Approximate values from a learned model for known or invented materials (not simulated directly):

ML-r2SCAN+U+rVV10 gives monoclinic LiNi$_2$P$_3$O$_{10}$ (#11) a heat of formation of -2.2 eV/atom.
ML-DFT-r2SCAN gives interstitial H in C (Fd-3m) (remark: further charges may be stable) an E(+1/0) - E$_{VBM}$ of 1.3 eV.
ML-r2SCAN with HSE06 band edges gives a Zn-on-Mg antisite (Zn$_\text{Mg}$) in cubic ordered Zn$_{0.25}$Mg$_{0.75}$S (#215) (growth conditions giving the lowest defect formation energy) (remark: further charges may be stable) a defect formation energy at mid-gap of 0.0 eV.
ML-DFT-r2SCAN predicts that the (30-32) surface of TbIrPb (P-62m) has a vacuum work function of 3.8 eV.
ML-DFT-r2SCAN gives LaSn2Ge3 (Pm-3m) an electrical resistivity at 300 K of 39 μΩ·cm.
ML-DFT-r2SCAN predicts that orthorhombic Sc$_3$Al$_2$GaBi$_2$S$_{12}$ (#16) has a hole mass of 1.9 m_e.
an ML model of a dielectric-dependent hybrid + SOC predicts that the junction between BaTiO$_3$ and PbGe$_{0.75}$Zr$_{0.25}$O$_3$ grown on SrHf$_{0.5}$Sn$_{0.5}$O$_3$(001) (remark: this method failed a lab check) has a conduction-band offset (PbZr$_{0.25}$Ge$_{0.75}$O$_3$ minus BaTiO$_3$) of 0.4 eV.
an ML model of a dielectric-dependent hybrid + SOC gives the junction between Bi$_{0.5}$La$_{0.5}$ScO$_3$ and BaGe$_{0.75}$Ti$_{0.25}$O$_3$ grown on NdScO$_3$(001) (remark: this method failed a lab check) a conduction-band offset (BaTi$_{0.25}$Ge$_{0.75}$O$_3$ minus La$_{0.5}$Bi$_{0.5}$ScO$_3$) of -1.7 eV.
ML-DFT-r2SCAN gives the (1 1 0) surface of cubic NaCaAs (#216) an ionization potential of 3.9 eV.
ML-RPBE predicts that the (0 1 0) surface of monoclinic Ti$_2$Mn$_3$Mo$_2$W$_9$C$_{15}$ (#12) has a RPBE adsorption energy of N of -0.7 eV.
ML-r2SCAN+rVV10 predicts that the Pb (001)/RhSi (001) (FeSi structure) interface (remark: this method failed a lab check) has an interfacial work of separation of 1.3 J m⁻².
ML-r2SCAN+rVV10 gives amorphous W13Se87 (remark: a learned potential made the glass) a formation energy relative to the pure elements of -0.1 eV/atom.
ML-DFT-r2SCAN gives the (01-13) surface of Pb3Ta2S4 (P-3m1) a vacuum work function of 4.0 eV.
ML-r2SCAN+U predicts that monoclinic SrNiCoFeO$_4$ (#8) has a heat of formation of -1.7 eV/atom.
an ML model of an optimally tuned hybrid with spin-orbit coupling gives rhombohedral Pr$_4$Si$_3$S$_{12}$ (#161) (remark: 4f levels left out) an estimated bandgap of 3.7 eV.
ML-DFT-HSE06 gives N on Na's site in NaCa2ReN4 (Pmn21) (remark: further charges may be stable) an E(0/−1) - E$_{VBM}$ of 2.4 eV.
ML-r2SCAN+U predicts that a neutral O vacancy in Cu3GaAl8O15 (Cm) (O-rich) has an energy of formation of 5.5 eV.
ML-r2SCAN+rVV10 predicts that monolayer SnS2 on HfSiS has an unrelaxed work of separation W$_{sep}$ of 0.2 J m⁻².
ML-r2SCAN+rVV10 gives a-Ge–Si–Te (15 at.% Ge, 35 at.% Si and 50 at.% Te) (remark: a learned potential made the glass) an E-modulus of 28 GPa.
ML-DFT-HSE06 predicts that orthorhombic Bi$_3$Se$_2$S$_2$Cl (#31) has an estimated bandgap of 1.6 eV.
ML-r2SCAN+rVV10 gives the AuAl$_2$ (111)–single-layer BiOI interface an unrelaxed work of separation W$_{sep}$ of 0.3 J m⁻².
ML-DFT-r2SCAN predicts that the (20-21) surface of Hf3Ta6CoTe12Au10 (P-6m2) has a vacuum work function of 4.4 eV.
ML-r2SCAN+rVV10 with HSE06 band edges gives the In (101)/CdF$_2$ (111) (fluorite structure) interface an n-type SBH of 0.1 eV.
ML-DFT-r2SCAN predicts that the (001) surface of LaPt2Si2 (I4/mmm) has a surface energy γ of 1.5 J m⁻².